Machine-learning estimates, not calculations

[ML-predicted HSE06] Ge, 0 state of diffusing Si interstitials, diamond-cubic: migration barrier = 0.6 eV
[ML-predicted HSE06] bixbyite In2O3, F on O's site next to interstitial O: binding energy (Fermi level at the conduction band's bottom) = 1.88 eV
[ML-r2SCAN] LaAlO3 [R-3c], Mn_i^+3, rhombohedral: diffusion barrier = 1.76 eV
[ML-predicted r2SCAN] SiC [P63mc], As migration by the vacancy mechanism, 4H, on C's site, paired with a vacancy of C, charge -1: hopping barrier for long-range diffusion = 4.14 eV
[estimated HSE06] ferroelectric orthorhombic HfO2, nearest-neighbour pair of interstitial Mn and a vacancy left by a missing Hf atom (remark: shallow levels aren't counted): E(-3/-4) − E_VBM = 4.98 eV
[ML-HSE06] hexagonal GeO2, nearest-neighbour configuration of a single Na interstitial and substitutional Cd on the Ge site (remark: shallow levels aren't counted): energy of the +1/0 transition above the valence band top = 1.23 eV
[ML-estimated HSE06] c-BN, extra Co atom between lattice sites next to Mn occupying one B site: binding energy for all-neutral constituents = 3.64 eV
[ML-predicted HSE06] zinc-blende GaAs [F-43m], Hf on the Ga sublattice and the Ga vacancy on neighbouring sites (remark: shallow levels aren't counted): thermodynamic -1/-2 level above the valence band = 0.45 eV
[ML-predicted HSE06] Hf0.5Zr0.5O2 in hafnia's polar orthorhombic form, with Hf and Zr in alternate (001) planes, calcium substituting for hafnium next to substitutional antimony on the hafnium sublattice: charge-conserving binding energy for Ca_Hf(0) + Sb_Hf(+1) → Ca_Hf–Sb_Hf(+1) = 0.31 eV
[ML-HSE06] ZB InP, Nb on In's site next to interstitial C: binding energy associated with Nb_In(+1) + C_i(0) → Nb_In–C_i(+1) = 1.03 eV
[surrogate HSE06] zinc-blende ZnS, nearest-neighbour pair of Sn at a site normally held by Zn and the Mo-on-Zn substitution (remark: shallow levels aren't counted): energy of the +2/0 transition above the valence band top = 1.86 eV
[surrogate HSE06] θ-Al2O3, Sn_Al substitution beside a magnesium atom occupying an aluminum site: fixed-charge binding energy (q = -2) = -0.3 eV
[ML-estimated HSE06] Si, interstitial C, q = -1, diamond-cubic: energy barrier for diffusion (excluding formation) = 0.57 eV
[ML-predicted HSE06] tetragonal SrTiO3, As on O's site next to Mg on Ti's site: pair binding energy (As_O(-1) + Mg_Ti(-2) → As_O–Mg_Ti(-3)) = -0.14 eV
[surrogate r2SCAN] In0.5Ga0.5As, with In and Ga in alternate (001) planes (the real alloy is mostly random), +2 state of interstitial Se atoms: migration enthalpy = 0.91 eV
[estimated HSE06] wurtzite ZnO, Ge on the Zn site next to a C_i interstitial (remark: shallow levels aren't counted): transition level above valence band (+1/0) = 2.19 eV
[ML-HSE06] zinc-blende ZnSe [F-43m], Ti on Zn's site next to interstitial Na: binding energy (positive if they attract) (Ti_Zn(0) + Na_i(+1) → Ti_Zn–Na_i(+1)) = 0.19 eV
[ML-HSE06] 2H-AlN, Be on Al's site next to interstitial C: binding energy (positive if they attract) (Be_Al(-1) + C_i(+2) → Be_Al–C_i(+1)) = 3.03 eV
[ML-estimated HSE06] monoclinic ZrO2, single Mg atom replacing Zr paired with Ba substituting for Zr at nearest-neighbour distance: charge-neutral pair binding energy = 1.62 eV
[surrogate HSE06] β-Si3N4, O_N-Na_i complex: complex binding energy for total charge -2 = 2.25 eV
[surrogate HSE06] α-SnO [P4/nmm], Cl_O-W_Sn pair (remark: shallow levels aren't counted): energy of the +3/+1 transition above the valence band top = 0.17 eV
[estimated HSE06] wurtzite GaN, Y occupying one Ga site and the Cl interstitial on neighbouring sites: binding energy, neutral complex from neutral partners = 0.47 eV
[ML-estimated HSE06] bixbyite Y2O3, nearest-neighbor pair of hafnium at an yttrium site and beryllium at an yttrium site (remark: shallow levels aren't counted): +1/0 thermodynamic level (from VBM) = 1 eV
[ML-predicted HSE06] anatase TiO2, 1NN complex of the Fe interstitial with substitutional F on the O site (remark: shallow levels aren't counted): ε(+3/+2) above the valence band maximum = 2.22 eV
[ML-estimated HSE06] zinc-blende SiGe [F-43m], single F atom replacing Ge with the O_i defect as its nearest neighbour, an ordered alloy: binding energy for F_Ge(-1) + O_i(0) → F_Ge–O_i(-1) = 1.45 eV
[surrogate HSE06] InGaZnO4 [P2/m], Ge_In-K_In complex, an ordered alloy: energy released by the reaction Ge_In(+1) + K_In(+1) → Ge_In–K_In(+2) = 0.38 eV